Estimates, from a fitted model

Columns: ML-estimated elastic constant C33 [GPa]; ML-estimated enthalpy of formation ΔH_f [eV/atom]; ML-estimated Debye temperature [K]; ML-estimated volume per atom [Å³]; ML-estimated coefficient of thermal conductivity [W/(cm K)]
Ca3Tm5: 42.8 -0.03 170 36 0.241